Estimates, from a fitted model

Columns: ML-estimated shear modulus [GPa]; ML-estimated thermal conductivity [W/(m K)]; ML-estimated highest optical mode frequency [cm⁻¹]; ML-estimated volume per atom [Å³]
Er5Pd3Ni16As12, 53 9.3 290 14.7
CdSnBr6, 9.2 0.76 210 31
Ba3Si5, 22.9 2.60 450 28
Cr2Se (Fd-3m), 37.0 3.56 280 15.1
YRbF4, 22.7 2.52 430 16.7
HfMoAl, 79 14.2 390 17.4
Cr2NiC, 101 10.4 650 10.0
CoNiO3, 75 7.4 630 9.2
Sn2SrV, 33.5 2.56 240 25
Tl3H2Pb3Cl11, 7.4 0.372 800 26
Al2P3, 55 7.0 470 18.3
Hf4ZrN6, 157 12.0 690 11.6
AlBCl, 27.0 12.3 900 16.6
Pt2AlB2, 78 22.1 750 11.4
Sm2BaAl2O7, 99 3.16 730 12.2
Ca4OF6, 45.5 3.91 450 13.4